According to ML-hybrid DFT (HSE06), interstitial Mo in BeMoO4 (F-43m) (remark: further charges may be stable) has a (+1/0) donor level above the valence band of 4.31 eV.

At the ML-DFT (r2SCAN) level, a-Ir–Co–B (41 at.% Ir, 33 at.% Co and 26 at.% B) (remark: a learned potential made the glass) shows a mass per unit volume of 13.88 g/cm3.

According to ML-r2SCAN+rVV10 with HSE06 band edges, the cubic BaF2 (110)/tetragonal Ca4As2O (001) interface has a VBO (BaF2 relative to Ca4As2O) of -6.31 eV.

At the ML-r2SCAN, quasi-harmonic to first order level, Ce3GaN2 (P63/mmc) shows a mean linear thermal expansion coefficient at 300 K from r2SCAN of 10.6 ppm/°C.

At the ML-r2SCAN+rVV10 with HSE06 band edges level, cubic SrO (100) with a cubic Laves phase ScNi2 (110) overlayer (remark: this method failed a lab check) shows a ΦBn of 0.80 eV.

At the ML-DFT (r2SCAN) level, CsGaO3Rb2 (C2/m) shows a hole effective mass mp* of 12.0 m₀.

According to ML-r2SCAN+rVV10, a (010) slab of caesium perrhenate (Pbcn) has an ionization energy of 7.61 eV.

At the ML-r2SCAN+rVV10 level, non-crystalline B-Si-O-N (cation ratio B:Si = 94:6, N/(N+O) = 0.5) (remark: a learned potential made the glass) shows a mass per unit volume of 2.11 g/cm3.

According to ML-r2SCAN+rVV10 with HSE06 band edges, substitutional nitrogen on the antimony site in gallium(III) antimonide (P63mc) (remark: further charges may be stable) has a (0/-1) acceptor level above the valence band of 0.69 eV.

At the ML-r2SCAN+rVV10 level, CrGaSe3 (P31c) shows a bulk modulus B of 40.0 GPa.

At the ML-DFT (r2SCAN) level, the (11-20) surface of Mg2GeO4 (P-3m1) shows an ionization energy of 6.15 eV.

According to ML-DFT-PBEsol, La3Os (R-3c) has a bulk modulus B of 39.7 GPa.

According to ML-DFT (r2SCAN), paired Cu-on-Al and Al-on-Cu antisites in AlCu2FeSe4 (I-42m) (charge: 0) has an antisite pair formation energy (nearby sites) of 0.64 eV.

At the ML-DFT (r2SCAN) level, a neutral missing niobium atom in C8Nb7Y (Pc) (Nb-rich regime) shows a defect formation enthalpy ΔHf of 4.35 eV.

At the ML-r2SCAN with HSE06 band edges level, Co on Sc's site in Sc2Si2O7 (C2/m) (remark: further charges may be stable) shows a (0/-1) acceptor level above the valence band of 2.75 eV.

At the ML-DFT (r2SCAN) level, Br24Cs8HgPb7 (P-1) shows a r2SCAN electronic dielectric constant of 4.26.

At the ML-DFT (r2SCAN) level, AlBLaLuO6 (P-1) (T = 300 K) shows a κL (isotopically pure) of 4.9 W m⁻¹ K⁻¹.

At the ML-r2SCAN with HSE06's shift level, amorphous Hf74Sc16Al10 oxynitride with 50% N (remark: a learned potential made the glass; this method failed a lab check) shows a predicted Tauc band gap of 3.29 eV.

According to ML-DFT (r2SCAN), InP (110) with a MoAl5 overlayer has an interface energy of 1.03 J/m^2.

According to ML-DFT (r2SCAN), the (0001) surface of Cr2Al3O7 (R-3m) has a surface energy γ of 1.34 J/m^2.

According to ML-DFT (r2SCAN), La2(CN2)3 (P63mc) has an elastic shear modulus of 17.9 GPa.

At the ML-r2SCAN+U level, scandium orthoniobate (I41/amd) shows a heat of formation of -3.26 eV per atom.

According to ML-r2SCAN+rVV10 with HSE06 band edges, a Bi (0001)/rock salt-structured NaCl (110) stack has a ΦBn of 3.11 eV.

At the ML-GW (G0W0 from r2SCAN) level, ordered CdSn0.5Si0.5P2 (I-4) shows a predicted band-gap energy of 2.00 eV.